Surrogate-model predictions

At the estimated HSE06 level, a complex of C at a site normally held by Al and Mg on the Al sublattice at nearest-neighbour separation in wurtzite AlN in P63mc (remark: shallow levels aren't counted) shows a transition level below conduction band (+1/0) of 4.71 eV.